formula & symmetry & method & predicted optical absorption onset relative to E$_g$ [eV] \\
\hline
Ca$_3$(AsO$_4$)$_2$ & P2$_1$/c & ML-r²SCAN shifted to the HSE06 gap & 0.351 \\
CsNpP$_2$O$_8$ & C2/m & ML-r²SCAN shifted to the HSE06 gap & 0.140 \\
Sc$_3$Si$_6$N$_{11}$ & P4bm & ML-r²SCAN shifted to the HSE06 gap & 0.265 \\
Cs$_2$AgPdBr$_5$ & P4/mmm & ML-r²SCAN+rVV10 shifted to the HSE06 gap & 0.923 \\
CaFe2Sn2B8O19 & R-3 & ML-r²SCAN shifted to the HSE06 gap & 1.442 \\
Y2SiO4Se & Pbcm & ML-r²SCAN shifted to the HSE06 gap & 0.137 \\
orthorhombic Zr6ScHg3Cl16 & Cmme, No. 67 & ML-r²SCAN+rVV10 shifted to the HSE06 gap & 0.162 \\
Rb$_3$TlI$_4$ & I4/mmm & ML-r²SCAN shifted to the HSE06 gap + spin-orbit coupling & 0.000 \\